{"compound": "BaLa₂Re₄O₁₂", "space_group": "Pmm2", "method": "ML-HSE06", "estimated band gap [eV]": 2.24}
{"compound": "Sb", "space_group": "R-3m", "system": "Zn at infinite dilution", "method": "ML-r2SCAN+rVV10", "heat of solution from its element [eV]": 0.57}